Estimates for ideal, clean interfaces

When Fm-3m Ag(100) on I-42d CuGaSe2(103) is calculated with surrogate r2SCAN+rVV10 (remark: this method failed a lab check: work of separation), the work of separation per unit area is 1.12 J/m2.
We ran surrogate r2SCAN+rVV10 on a P21/m ZrTe3(001)/Pm-3m FeNi3(110) junction and found that its work of separation per unit area is 1.76 J/m2.
When Pna21 ZnSiN2(010) on P63mc CdSe(10-10) is calculated with surrogate r2SCAN+rVV10, the work of separation per unit area is 0.69 J/m2.
When K(110) on NaTaO3(010) (orthorhombic perovskite structure) is calculated with surrogate r2SCAN+rVV10 (remark: this method failed a lab check: a work of adhesion's change between two substrates), the interface separation energy is 0.7 J/m2.
We ran surrogate r2SCAN+rVV10 on P-3m1 Sc2C(01-11) on P6/mmm YGa2(0001) and found that its work of separation per unit area is 2.27 J/m2.
When a P63/mmc Zr(0001)/Pnma Ca3SiO(110) junction is calculated with surrogate r2SCAN+rVV10 (remark: this method failed a lab check: work of separation), the work of separation per unit area is 1.65 J/m2.
We ran surrogate r2SCAN+rVV10 on a Fm-3m LaTe(100)/Pnnm Pd2B(010) junction and found that its work of separation per unit area is 2.17 J/m2.
We ran surrogate r2SCAN+rVV10 on Os(0001) on Si-ended V3Si(111) (A15 structure) (remark: this method has passed no lab check, and failed one on pairs that react) and found that its interface separation energy is 4.77 J/m2.
We ran surrogate r2SCAN+rVV10 on a P63/mmc Nb2GaC(0001)/I4/mmm Pt2Si(101) junction and found that its work of separation per unit area is 4.37 J/m2.
We ran surrogate r2SCAN+rVV10 on an I4/mcm CuAl2(110)/Im-3m Ta(100) junction and found that its work of separation per unit area is 3.76 J/m2.
We ran surrogate r2SCAN+rVV10 on I4/mmm TiAl3(112) on Cmc21 Si2N2O(100) (remark: this method failed a lab check: work of separation) and found that its work of separation per unit area is 2.92 J/m2.
We ran surrogate r2SCAN+rVV10 on Fm-3m Ir(111) on Pnma Ca3SiO(100) (remark: this method failed a lab check: work of separation) and found that its work of separation per unit area is 2 J/m2.
When a P-6m2 MoP(0001)/Fm-3m CaO(100) junction is calculated with surrogate r2SCAN+rVV10 (remark: this method failed a lab check: work of separation), the work of separation per unit area is 1.25 J/m2.
When a P63/mmc Zn(0001)/P63/mmc Zr2InN(0001) junction is calculated with surrogate r2SCAN+rVV10, the work of separation per unit area is 3.08 J/m2.
We ran surrogate r2SCAN+rVV10 on P4/mbm V3B2(201) on Im-3m Ta(110) and found that its work of separation per unit area is 5.57 J/m2.
We ran surrogate r2SCAN+rVV10 on a Fm-3m HfC(100)/I-42m Zr3GeO8(001) junction (remark: this method failed a lab check: work of separation) and found that its work of separation per unit area is 1.84 J/m2.
We ran surrogate r2SCAN+rVV10 on P-3m1 Co2AlSi2(0001) on I4/mmm Sr2TiO4(001) (remark: this method failed a lab check: work of separation) and found that its work of separation per unit area is 1.2 J/m2.
We ran surrogate r2SCAN+rVV10 on Pnma LaInO3(100) on F-43m NbFeSb(110) and found that its work of separation per unit area is 2.34 J/m2.
When a P-3m1 MgCl2(0001)/Fm-3m Rb2O(111) junction is calculated with surrogate r2SCAN+rVV10, the work of separation per unit area is 0.23 J/m2.
When a Pbcn Mo2C(010)/P-6m2 WC(11-20) junction is calculated with surrogate r2SCAN+rVV10, the work of separation per unit area is 5.66 J/m2.
We ran surrogate r2SCAN+rVV10 on a F-43m GaN(110)/F-43m ScNiBi(110) junction and found that its work of separation per unit area is 1.96 J/m2.
When Pm-3m YbHg(110) on Pm-3m ErMg(110) is calculated with surrogate r2SCAN+rVV10, the work of separation per unit area is 2.22 J/m2.
When a R-3m RbDyO2(0001)/R-3m B6P(01-12) junction is calculated with surrogate r2SCAN+rVV10, the work of separation per unit area is 0.41 J/m2.
When a Pnma MgB4(001)/I4/mcm KInTe2(110) junction is calculated with surrogate r2SCAN+rVV10, the work of separation per unit area is 1.11 J/m2.
We ran surrogate r2SCAN+rVV10 on an I4/mmm Ca4P2O(110)/R-3m Sr2NI(10-14) junction and found that its work of separation per unit area is 0.56 J/m2.
When a Pm-3m SrTiO3(100)/Cmcm AgCuS(010) junction is calculated with surrogate r2SCAN+rVV10, the work of separation per unit area is 0.48 J/m2.
When Cmc21 BaMgF4(010) on Fm-3m CsF(100) is calculated with surrogate r2SCAN+rVV10, the work of separation per unit area is 0.47 J/m2.
We ran surrogate r2SCAN+rVV10 on a Fm-3m Ir(111)/Cmc21 K2S3(110) junction (remark: this method failed a lab check: work of separation) and found that its work of separation per unit area is 1.21 J/m2.
When a R-3m KLaS2(10-14)/Pc Ag2ZnSiS4(010) junction is calculated with surrogate r2SCAN+rVV10, the work of separation per unit area is 0.48 J/m2.
When P63/mmc Co(0001) on F-43m GaN(111)A is calculated with surrogate r2SCAN+rVV10 (remark: this method failed a lab check: work of separation), the work of separation per unit area is 3.83 J/m2.
When P4/nmm CaHI(001) on I4/mmm Ca4As2O(101) is calculated with surrogate r2SCAN+rVV10, the work of separation per unit area is 0.3 J/m2.
We ran surrogate r2SCAN+rVV10 on a Fm-3m Pd(100)/R-3m LaCuO2(01-12) junction (remark: this method failed a lab check: work of separation) and found that its work of separation per unit area is 1.44 J/m2.